Within ML-DFT-r2SCAN, BaZn₂SnMoO₈ in Pc is found to have a linear pressure coefficient of Eg of -12 meV/GPa.